{"compound": "Li5N", "space_group": "C2/m", "method": "ML-DFT (r2SCAN)", "r2SCAN plasma frequency [eV]": 3.8}
{"compound": "amorphous Si27.7La6.4Mg6O37.1N22.7", "method": "ML-hybrid DFT (HSE06)", "remark": "a learned potential made the glass", "estimated E_g (with band tails) [eV]": 4.3}
{"compound": "chalcopyrite BeGeAs2", "system": "technetium at the germanium position (TcGe), under the most favorable growth conditions for the defect", "method": "ML-r2SCAN with HSE06 band edges", "remark": "further charges may be stable", "defect formation energy E^f for a mid-gap Fermi level [eV]": 2.0}
{"compound": "C16H14O4", "space_group": "P21/c", "method": "ML-r2SCAN+rVV10", "valence-band hole effective mass [m₀]": 6}
{"compound": "LiAlH4", "space_group": "P21/c", "system": "at 300 K", "method": "ML-DFT (r2SCAN)", "monoisotopic lattice thermal conductivity [W/m-K]": 2.9}
{"compound": "ZrTi2", "space_group": "Fd-3m", "method": "ML-DFT (r2SCAN)", "average linear thermal expansion coefficient at 300 K [×10⁻⁶ K⁻¹]": 7}
{"compound": "hexagonal Ti(0001)/triclinic HfZrO4(110) [baddeleyite (110)] interface, fit 4", "method": "ML-r2SCAN+rVV10", "remark": "this method failed a lab check", "work of separation [J/m2]": 2.5}
{"compound": "Ga2Ni10Mo2O19", "space_group": "P-31m", "method": "ML-r2SCAN+U", "estimated band gap E_g [eV]": 1.7}
{"compound": "In2AsP", "space_group": "R3m", "system": "O on P's site, in the growth that favours it most", "method": "ML-r2SCAN+rVV10 with HSE06 band edges", "remark": "further charges may be stable", "defect formation energy E^f for a mid-gap Fermi level [eV]": 1.5}
{"compound": "CsCaSb", "space_group": "I41cd", "method": "ML-r2SCAN+rVV10", "valence-band hole effective mass [m₀]": 2.9}
{"compound": "K2H2Po", "space_group": "C2/c", "method": "ML-r2SCAN+rVV10", "effective mass of electrons [m₀]": 0.5}
{"compound": "La6V5Fe6O31", "space_group": "P-31c", "method": "ML-r2SCAN+U", "modulus of elasticity in shear [GPa]": 51}
{"compound": "amorphous Sc19.2Ta9.4Hf6.3O65", "method": "ML-r2SCAN+rVV10", "remark": "a learned potential made the glass", "ΔE_f [eV per atom]": -3.6}
{"compound": "BaTi4O9", "space_group": "P4/n", "method": "ML-DFT (r2SCAN)", "static dielectric constant κ": 18}
{"compound": "Mg2Sc3Ge3", "space_group": "P63/mcm", "method": "ML-DFT (r2SCAN)", "bulk modulus B_0 [GPa]": 77}
{"compound": "TmMoO4F", "space_group": "C2/m", "system": "nitrogen at the oxygen position (NO), under the most favorable growth conditions for the defect", "method": "ML-r2SCAN with HSE06 band edges", "remark": "further charges may be stable", "defect formation energy E^f for a mid-gap Fermi level [eV]": 3.5}
{"compound": "(11-1)-oriented LaWO4F surface", "space_group": "C2/m", "method": "ML-DFT (r2SCAN)", "surface energy σ [J/m2]": 0.4}
{"compound": "Rb3Sb", "space_group": "P63/mmc", "system": "silicon at the antimony position (SiSb)", "method": "ML-DD-RSH-CAM", "remark": "further charges may be stable", "E(0/+) - E_VBM [eV]": 0.7}
{"compound": "Y2Ga4S3O6", "space_group": "P-31m", "method": "ML-r2SCAN+rVV10", "estimated band gap E_g [eV]": 2.8}
{"compound": "NiAl(110) on Sr-ended SrZrO3(101) (orthorhombic perovskite structure)", "method": "ML-r2SCAN+rVV10 with HSE06 band edges", "electron barrier height [eV]": 1.3}
{"compound": "InGa3N4", "space_group": "P3m1", "system": "silicon at the gallium position (SiGa)", "method": "ML-hybrid DFT (HSE06)", "remark": "further charges may be stable", "E(0/+) - E_VBM [eV]": 1.8}
{"compound": "amorphous niobium-silicon-selenium (44 at.% Nb, 3 at.% Si and 53 at.% Se)", "method": "ML-r2SCAN+rVV10", "remark": "a learned potential made the glass", "Young's modulus [GPa]": 62}
{"compound": "(010)-oriented Li4CdGe2S7 surface", "space_group": "Cc", "method": "ML-DFT (r2SCAN)", "VBM depth below vacuum [eV]": 6.2}
{"compound": "Sr3CaBi2O9", "space_group": "P-1", "method": "ML-DFT (r2SCAN)", "static dielectric constant κ": 18}
{"compound": "LiSbO2", "space_group": "P21/c", "system": "(10-2) surface, from the bulk band edges", "method": "ML-DFT (r2SCAN)", "VBM depth below vacuum [eV]": 5.5}
{"compound": "SnGe7F32", "space_group": "I-43m", "method": "ML-DFT (r2SCAN)", "valence-band hole effective mass [m₀]": 29}
{"compound": "BaYLiS3", "space_group": "Cmcm", "method": "ML-DFT (r2SCAN)", "static dielectric constant κ": 13}
{"compound": "La6W3N2", "space_group": "I4/mmm", "method": "ML-DFT (r2SCAN)", "intraband plasma frequency [eV]": 2.8}
{"compound": "Co10Be11Al5", "space_group": "P4/mmm", "method": "ML-r2SCAN, quasi-harmonic to first order", "mean linear thermal expansion coefficient at 300 K from r2SCAN [×10⁻⁶ K⁻¹]": 9}
{"compound": "K3LiHf2S6", "space_group": "C2/m", "method": "ML-DFT (r2SCAN)", "valence-band hole effective mass [m₀]": 1.0}
{"compound": "amorphous gallium-silicon-selenium-sulfur (10 at.% Ga, 16 at.% Si, 64 at.% Se and 10 at.% S)", "method": "an ML model of a learned potential", "density [g cm⁻³]": 3.5}
{"compound": "amorphous gallium-tungsten (52 at.% Ga and 48 at.% W)", "method": "ML-DFT (r2SCAN)", "remark": "a learned potential made the glass", "density [g cm⁻³]": 12.9}